# Learned estimates of DFT results (not simulated directly)

rhombohedral Sn<sub>3</sub>CdCu<sub>2</sub>S<sub>8</sub> in #166 by ML-DD-RSH-CAM with spin-orbit coupling -> estimated E<sub>g</sub> 1.7 eV
tetragonal Ba<sub>2</sub>CsCO<sub>4</sub>F in #140 by ML-DD-RSH-CAM with spin-orbit coupling -> estimated E<sub>g</sub> 8.0 eV
tetragonal Rb<sub>2</sub>Si<sub>2</sub>Ag<sub>4</sub>Hg<sub>2</sub>GeTe<sub>13</sub> in #82 by ML-DD-r2SCANH with spin-orbit coupling -> estimated E<sub>g</sub> 1.0 eV
rhombohedral Na<sub>5</sub>Rb<sub>10</sub>Cs<sub>3</sub>Fr<sub>2</sub>Br<sub>20</sub> in #148 by ML-DFT-HSE06 -> estimated E<sub>g</sub> 5.1 eV